Surrogate-model predictions

According to ML-predicted HSE06, a complex of a Te_O substitution and an extra, interstitial Fe atom in monoclinic HfO2 (remark: shallow levels aren't counted) has a thermodynamic charge transition level (+2/+1) from the valence band of 2.6 eV.

According to ML-predicted r2SCAN, the 0 state of interstitial Ag atoms in SiGe [F-43m] (ordered zinc-blende) has a migration enthalpy of 0.5 eV.

According to ML-predicted HSE06, the first-neighbour pair formed by La occupying one C site and one Sb atom in place of a host Si atom in 4H-SiC has an energy gain upon La_C(+3) + Sb_Si(+1) → La_C–Sb_Si(+4) of -0.84 eV.

At the ML-HSE06 level, Sb on Si's site next to interstitial Li in diamond cubic Si [Fd-3m] shows a binding energy for all-neutral constituents of -0.1 eV.

At the estimated HSE06 level, C on the O site next to an extra, interstitial F atom in α-Al2O3 (remark: shallow levels aren't counted) shows a transition level above valence band (-2/-3) of 5.35 eV.

At the ML-predicted HSE06 level, an extra, interstitial F atom paired with interstitial N in hexagonal GaN shows a binding energy (positive if they attract) (F_i(-1) + N_i(-1) → F_i–N_i(-2)) of 0.16 eV.

According to ML-HSE06, rhenium substituting for tungsten paired with silicon substituting for tungsten in bulk 2H-WSe2 (remark: shallow levels aren't counted) has a ε(0/-1) measured down from the conduction band edge of 1.11 eV.

According to surrogate HSE06, an extra Mn atom between lattice sites adjacent to the Cl interstitial in zinc-blende GaAs has a reaction energy gain for Cl_i(-1) + Mn_i(0) → Cl_i–Mn_i(-1) of 0.54 eV.

At the surrogate r2SCAN level, Pd atom at an interstitial site [+2] in BN (zinc-blende) shows a rate-limiting migration barrier of 2.11 eV.

According to ML-estimated HSE06, a vacancy on the O sublattice adjacent to interstitial Li in bixbyite In2O3 (remark: shallow levels aren't counted) has a transition level above valence band (+3/+2) of 2.25 eV.

According to ML-predicted HSE06, a F_O substitution paired with molybdenum substituting for hafnium in HfSiO4 [I41/amd] has a binding energy (positive if they attract) (Fermi level at the conduction band's bottom) of -0.03 eV.

According to surrogate HSE06, the Ba_In–V_In complex in the -4 charge state in InP [F-43m] (zinc-blende) has a migration enthalpy of 2.12 eV.

At the ML-estimated HSE06 level, the Be-on-B substitution and Nb at a site normally held by B side by side in cubic BAs [F-43m] shows a binding energy associated with Be_B(-1) + Nb_B(0) → Be_B–Nb_B(-1) of 0.15 eV.

At the ML-predicted HSE06 level, the O-on-N substitution in the first coordination shell of an extra Na atom between lattice sites in beta-Si3N4 shows a binding energy for O_N(+1) + Na_i(+1) → O_N–Na_i(+2) of -0.89 eV.

According to ML-predicted HSE06, a complex of a Be atom at an interstitial site and a F_i interstitial in germanium has a binding energy (positive if they attract) (Be_i(+2) + F_i(-1) → Be_i–F_i(+1)) of 1.07 eV.

According to ML-estimated HSE06, the nearest-neighbour configuration of one As atom in place of a host W atom and Mg substituting for W in 2H-WS2 has a fixed-charge binding energy for As_W(-1) + Mg_W(0) → As_W–Mg_W(-1) of 0.56 eV.

According to ML-predicted HSE06, W substituting for In and substitutional Ge on the In site on neighbouring sites in InGaZnO4 [P2/m] (an ordered alloy) has a binding energy (positive if they attract) (between neutral defects) of -0.32 eV.

At the estimated HSE06 level, Si on Sb's site next to interstitial N in zinc-blende GaSb shows a defect-pair binding energy for Si_Sb(-1) + N_i(+1) → Si_Sb–N_i(0) of 0.89 eV.

At the ML-predicted HSE06 level, Ge substituting for Ga next to Sr at a Ga site in β-Ga2O3 shows a binding energy (positive if they attract) (Ge_Ga(+1) + Sr_Ga(0) → Ge_Ga–Sr_Ga(+1)) of 0.23 eV.

At the ML-predicted HSE06 level, the Te_N-C_i complex in wurtzite AlN shows a fixed-charge binding energy (q = +3) of -0.39 eV.

According to ML-HSE06, S(i) in charge state 0 in GaP (zinc-blende) has an activation energy for migration of 1.09 eV.

At the surrogate HSE06 level, Y substituting for Ge in the first coordination shell of a single Fe atom replacing Ge in quartz-type GeO2 shows a binding energy (positive if they attract) (Fe_Ge(0) + Y_Ge(0) → Fe_Ge–Y_Ge(0)) of 1 eV.

At the ML-HSE06 level, a Si_Sn substitution beside substitutional nickel on the tin sublattice in cassiterite (SnO2) shows a binding energy (positive if they attract) (Ni_Sn(0) + Si_Sn(0) → Ni_Sn–Si_Sn(0)) of 0.4 eV.

According to ML-HSE06, C at a S site paired with a V_Zn vacancy in zinc-blende ZnS has a pair binding energy (C_S(0) + v_Zn(0) → C_S–v_Zn(0)) of 2.27 eV.

At the surrogate HSE06 level, Lu on Be's site next to interstitial F in wurtzite BeO [P63mc] shows an equilibrium binding energy at the valence band's top of -0.03 eV.

According to ML-predicted r2SCAN, Cr migration by the interstitial mechanism in TiO2 [I41/amd] (anatase, charge +2) has a migration barrier of 1.01 eV.

At the ML-HSE06 level, a single Na interstitial and substitutional Ti on the Sc site on neighbouring sites in bixbyite Sc2O3 (remark: shallow levels aren't counted) shows a +1/0 transition level relative to the CBM (downward) of 1.14 eV.

At the surrogate HSE06 level, the Ti_C-Li_i complex in diamond shows a complex binding energy for total charge -1 of 2.7 eV.

At the surrogate HSE06 level, S on the O sublattice directly beside P substituting for Zr in zircon, ZrSiO4 shows a fixed-charge binding energy (q = +3) of 0.94 eV.

According to ML-estimated r2SCAN, the interstitial Li atom in the +1 charge state in InGaAs2 (ordered zinc-blende) has a migration enthalpy of 0.44 eV.

According to ML-HSE06, the Zr_Zn substitutional defect with Cu occupying one Zn site as its nearest neighbour in B4 ZnO (remark: shallow levels aren't counted) has a +2/+1 transition level relative to the CBM (downward) of 0.68 eV.

At the ML-predicted HSE06 level, Hf on Cu's site next to interstitial Mn in cuprite (Cu2O) shows a binding energy of the +1 complex of 0.69 eV.